BaCdSn2As4 in I-4; ML-r²SCAN+rVV10; electron mass (in the ab plane) 0.083 m_e
AlCa$_3$O$_6$Sc in R$\bar{3}$c; ML-r²SCAN; electron mass (in the ab plane) 3.4 m_e
MgMn$_3$O$_7$ in R$\bar{3}$; ML-r²SCAN+U+rVV10; electron mass (in the ab plane) 1.69 m_e
AgCs$_2$DyI$_6$ in P$\bar{3}$m1; ML-r²SCAN+U+rVV10; electron mass (in the ab plane) 0.87 m_e
Cu$_2$O$_6$PtSr$_2$ in R$\bar{3}$m; ML-r²SCAN; electron mass (in the ab plane) 3.2 m_e
Br$_3$Cl$_4$Nb$_3$S in P3m1; ML-r²SCAN+rVV10; electron mass (in the ab plane) 6.8 m_e
CsF$_6$GeTl in P312; ML-r²SCAN; electron mass (in the ab plane) 0.88 m_e
Cl$_6$K$_2$LiPr in R3; ML-r²SCAN+rVV10; electron mass (in the ab plane) 8.7 m_e
AsBaO$_6$Sb in P312; ML-r²SCAN; electron mass (in the ab plane) 0.43 m_e
Na2Se in P63mc; ML-r²SCAN+rVV10; electron mass (in the ab plane) 0.240 m_e
NaNiO$_8$PuSe in I$\bar{4}$; ML-r²SCAN; electron mass (in the ab plane) 9.4 m_e
HfO$_6$TeZn in P312; ML-r²SCAN; electron mass (in the ab plane) 0.37 m_e
CrO$_6$TiW in P4$_2$nm; ML-r²SCAN+U; electron mass (in the ab plane) 1.50 m_e
Ba$_5$Cd$_4$Er$_8$O$_{21}$ in I4/m; ML-r²SCAN; electron mass (in the ab plane) 1.23 m_e
RbTlPb2I6 in R3; ML-r²SCAN+rVV10; electron mass (in the ab plane) 0.71 m_e
Sr2MnGeO6 in P4/mmm; ML-r²SCAN+U; electron mass (in the ab plane) 0.35 m_e